crystal  symmetry  functional  intensity reflection coefficient at 650 nm [%]
OsErSi₂  Pnma  ML-r2SCAN  44
Zn₄Ba₃  Immm  ML-r2SCAN  67
Sn₅V₄Mg  P4/mmm  ML-r2SCAN  54
Sr3Ag9Ge2  Immm  ML-r2SCAN  66
GdSi  Pnma  ML-r2SCAN  43
Cu₅AuPd₂  I4/mmm  ML-r2SCAN  66
YCuTi₂  R-3m  ML-r2SCAN  57
Mn₉W  P4/mmm  ML-r2SCAN  52
Ti₆P₂SeS₃  C2/m  ML-r2SCAN  55
Zn₅Pd₂La  Pbam  ML-r2SCAN  70
SnPd₄Na₂As₃  P-4m2  ML-r2SCAN  67
Ni₇Ga₄AlSc₄  I4/mmm  ML-r2SCAN  48